Estimated by a model fitted to DFT

Cmcm SrSn(010) on I41/amd CaCrO4(110)
functional: surrogate r2SCAN+rVV10
remark: this method failed a lab check: work of separation
work of separation: 0.93 J/m2

rhombohedral RbTmO2(10-14)/TiO2(101) [I41/amd]
functional: surrogate r2SCAN+rVV10
work of separation: 1.02 J/m2

cubic LaPd3(100)/wurtz-stannite AgCd2GaS4(100)
functional: surrogate r2SCAN+rVV10
remark: this method failed a lab check: work of separation
work of separation: 1.78 J/m2

tetragonal Hf5Te4(110)/fcc Pt(110)
functional: surrogate r2SCAN+rVV10
work of separation: 3.21 J/m2

F-43m NbFeSb(110) on P-43m Cu3NbSe4(110)
functional: surrogate r2SCAN+rVV10
work of separation: 1.6 J/m2

orthorhombic Ge2ON2(110)/rhombohedral CdCN2(01-12)
functional: surrogate r2SCAN+rVV10
work of separation: 1.25 J/m2

Fm-3m Fe3Si(110) on P63/mmc Sr(10-11)
functional: surrogate r2SCAN+rVV10
work of separation: 1.81 J/m2

SiC(111)A [F-43m]/A-type Nd2O3(0001)
functional: surrogate r2SCAN+rVV10
work of separation: 2.4 J/m2

wurtzite-structured GaN(11−20) covered by Bi(0001)
functional: surrogate r2SCAN+rVV10
remark: this method failed its lab check
work of separation: 0.57 J/m2

tetragonal TiH2(101)/rhombohedral Zr3O(11-23)
functional: surrogate r2SCAN+rVV10
work of separation: 2.51 J/m2

Im-3m Li(111) on P4/mmm PdHg(110)
functional: surrogate r2SCAN+rVV10
work of separation: 2.02 J/m2

orthorhombic PtGe(001)/tetragonal SmSF(001)
functional: surrogate r2SCAN+rVV10
remark: this method failed a lab check: work of separation
work of separation: 0.89 J/m2

P63mc MgTe(10-10) on Pnma Sr2Sn(001)
functional: surrogate r2SCAN+rVV10
work of separation: 0.81 J/m2

I4/mmm Pt2Si(112) on R-3m KErS2(10-14)
functional: surrogate r2SCAN+rVV10
remark: this method failed a lab check: work of separation
work of separation: 1.04 J/m2

tetragonal AlInP2(112) [zincblende (110)]/rhombohedral NaScO2(0001)
functional: surrogate r2SCAN+rVV10
work of separation: 0.51 J/m2

cubic La2Hf2O7(110)/zinc-blende ZnTe(110)
functional: surrogate r2SCAN+rVV10
work of separation: 0.44 J/m2